Output of a DFT surrogate for materials that may not exist

ML-r²SCAN run on HfTiN2 [P4/mmm] finished: average phonon wavenumber = 342 1/cm
ML-r²SCAN run on Cs2PaNpN4 [P2/m] finished: estimated SOC-corrected band gap = 0.43 eV
ML-PBEsol run on RuGe [P6/mmm] finished: magnetic moment = 0.000 Bohr magnetons per atom
ML-r²SCAN with spin–orbit coupling run on MgAl5Ag7S8O4 [Pmn21] finished: conduction-band spin splitting = 0.0 meV
ML-r²SCAN run on WPt9Cu2 [P4/mmm] finished: spectral width of the hyperbolic regime = 0.000 eV
ML-r²SCAN run on SrLiScSe3 [I-4m2], calculated at 300 K finished: κph ∥ c = 1.54 W/(m·K)
ML-r²SCAN+U shifted to the HSE06 gap run on Ti2VZn2SnP6O24 [Pc] finished: n at 589 nm = 1.81
ML-r²SCAN+rVV10 and HSE06 run on As2P2Se5S5 [Fdd2] finished: hydrostatic piezoelectric strain coefficient (magnitude) = 4.47 pC/N